{"compound": "Cu2Si3O7", "space_group": "Cmc21", "system": "(021) surface, from the bulk band edges", "method": "ML-HSE06", "E_vac − E_VBM [eV]": 7.0}
{"compound": "InGaAs (In content 43.75%)/InGaSb (In content 12.5%) heterojunction, pseudomorphic on In₀.₂₅Ga₀.₇₅As(001)", "method": "ML-HSE06+SOC", "remark": "this method failed a lab check", "CBO (In₀.₁₂₅Ga₀.₈₇₅Sb − In₀.₄₃₇₅Ga₀.₅₆₂₅As) [eV]": 0.6}
{"compound": "CsBiTeS", "space_group": "F-43m", "method": "ML-r2SCAN+rVV10", "predicted E_gap [eV]": 1.4}
{"compound": "monoclinic Ca₅MgO₆", "space_group": "C2/m", "method": "ML-r2SCAN+U", "CBM effective mass [m_e]": 0.6}
{"compound": "In2AsP", "space_group": "R3m", "system": "S on P's site", "method": "ML-r2SCAN+rVV10 with HSE06 band edges", "remark": "further charges may be stable", "(+/0) CTL above the VBM [eV]": 0.8}
{"compound": "monoclinic Ba₃As₂P₄", "space_group": "P2₁/c", "system": "(101̄) surface plane, from the bulk band edges", "method": "ML-r2SCAN+rVV10", "E_vac − E_VBM [eV]": 3.6}
{"compound": "crystalline Ti3Hf on amorphous ZrO2 with 4.5 O/nm² between them", "method": "ML-r2SCAN", "remark": "a learned potential made the glass", "W_sep (unrelaxed) [J m-2]": 4.2}
{"compound": "hexagonal YbCuSi", "space_group": "P6₃/mmc", "system": "(101̄2) surface plane", "method": "ML-r2SCAN", "electron work function [eV]": 3.6}
{"compound": "hexagonal Sc₂TeS₂", "space_group": "P6/m", "system": "neutral vacant S site (Va_S), S-rich", "method": "ML-r2SCAN+rVV10", "formation energy [eV]": 4.2}
{"compound": "trigonal Ba₅Pt₂O₉", "space_group": "P321", "system": "Dy-for-Ba substitution (Dy_Ba)", "method": "ML-r2SCAN with HSE06 band edges", "remark": "further charges may be stable; 4f levels left out", "(+/0) CTL above the VBM [eV]": 2.3}
{"compound": "melt-quenched amorphous SiO₂–ZrO₂ (62 mol% SiO₂, 38 mol% ZrO₂)", "method": "ML-r2SCAN with HSE06's shift", "remark": "a learned potential made the glass; this method failed a lab check", "predicted Tauc-plot optical bandgap [eV]": 5.8}
{"compound": "monoclinic AuRu₅", "space_group": "C2/m", "method": "ML-r2SCAN+rVV10", "incompressibility [GPa]": 281}
{"compound": "β-Al₁.₂₅In₀.₅Ga₀.₂₅O₃/β-Al₁.₅In₀.₂₅Ga₀.₂₅O₃ heterojunction, pseudomorphic on β-Al₀.₇₅In₀.₅Ga₀.₇₅O₃(010)", "method": "an ML model of a dielectric-dependent hybrid+SOC", "remark": "this method failed a lab check", "VBO (β-Al₁.₂₅In₀.₅Ga₀.₂₅O₃ − β-Al₁.₅In₀.₂₅Ga₀.₂₅O₃) [eV]": 0.0}
{"compound": "tetragonal SrIrSiN", "space_group": "P4/nmm", "system": "(110) surface plane", "method": "ML-r2SCAN", "DFT-r2SCAN NH₃ adsorption energy [eV]": -1.1}
{"compound": "orthorhombic Li₂NiS₂", "space_group": "Immm", "system": "(101) surface plane, from the bulk band edges", "method": "ML-HSE06", "E_vac − E_VBM [eV]": 5.4}
{"compound": "Na in Ta at 850 K", "method": "ML-r2SCAN", "free energy change per solute atom on segregation from the bulk to grain boundaries [eV]": -1.0}